Throughout this document, values are a machine-learned model's estimates of what the named functional would produce, not calculations or measurements. Some random noise has been added.

Note on P occupying one Ge site sitting between the Sc3Si5 film and the Ge(001) surface (remark: an idealized interface): best-site segregation energy (interface minus semiconductor interior) with estimated r2SCAN is -1.3 eV.
This section concerns an empty O lattice site adjacent to the Ta_i defect in TiO2 (I41/amd), whose binding energy (separated minus paired, all defects neutral) in estimated HSE06 is about -0.4 eV.
Property: work of separation (relaxed, with the impurity staying on whichever surface gives the lower energy); system: Cu(111) deposited over N impurities at 2.8e14 cm⁻² on anti-CdI2-type Nb2C(01-11) (remark: not checked against measurements); estimated r2SCAN value: 1.62 J/m2.
Going by estimated HSE06, the defect binding energy (pair and separate parts all uncharged, positive means bound) for Bi at a site normally held by O and interstitial Pt side by side in HfSiO4 should be 6.0 eV.
For reference, the estimated r2SCAN+rVV10 work of separation (relaxed separated slabs minus the joined interface, per unit area, with the impurity on its preferred side) for the TiN(001)/W5Si3-type Mo5Si3(101) boundary decorated with B impurities at 1.3e15 cm⁻² (remark: this method has passed no lab check, and failed one on pairs that react) is 1.8 J/m2.
For β-Si3N4 containing C at an interstitial site and substitutional In on the Si site as nearest neighbours, estimated HSE06 gives the binding energy (neutral pair relative to its separate neutral parts, positive if bound) as 2.7 eV.
